{"formula": "Hg2Ag7SnSb2", "sg": "Cmmm", "xc": "ML-r2SCAN", "plasma frequency [eV]": 5.2}
{"formula": "ZnNi2SbPt2", "sg": "Ibam, No. 72", "xc": "ML-r2SCAN", "plasma frequency [eV]": 4.2}